Surrogate-model predictions

Compound, Method, W_sep [J/m^2]
film of hexagonal Pt2Si3(10-10) on monoclinic Ni3Sn4(001), ML-predicted r2SCAN+rVV10, 2